# Surrogate-model predictions for materials that may not exist

CuGa3O6 [Pc] by ML-r²SCAN+U and HSE06 → static εr 15.3
P6₃/mmc thulium(0001) on top of F4̄3m gallium arsenide (111)B by ML-r²SCAN+rVV10 (remark: this method failed a lab check) → work of separation W_sep 3.20 J m⁻²
β-Al₀.₅In₀.₂₅Ga₁.₂₅O₃/β-AlGaO₃ heterojunction on a (2̄01) β-Al₁.₂₅In₀.₅Ga₀.₂₅O₃ substrate by an ML model of a dielectric-dependent hybrid with spin–orbit coupling (remark: this method failed a lab check) → valence-band offset (β-Al₀.₅In₀.₂₅Ga₁.₂₅O₃ minus β-AlGaO₃) 0.31 eV
Hf₂AlC [#194] by ML-PBEsol with spin–orbit coupling → intrinsic resistivity at 300 K 15.2 micro-ohm cm